Estimated by a model fitted to DFT

crystal & functional & remark & work of separation [J/m²] \\
\hline
BaTe₂ (101) [I4/mcm]/GeS (100) [Pnma] & estimated r2SCAN+rVV10 & - & 0.42 \\
SrMg (100) [Pm3̄m]/Cr₃C₂ (001) [Pnma] & estimated r2SCAN+rVV10 & - & 2.34 \\
WTe₂ (001) [Pmn2₁]/HfRu (110) [Pm3̄m] & estimated r2SCAN+rVV10 & - & 1.62 \\
V₃Sb (110) [Pm3̄n]/HfO₂ (001) [Pbca] & estimated r2SCAN+rVV10 & this method failed a lab check: work of separation & 3.09 \\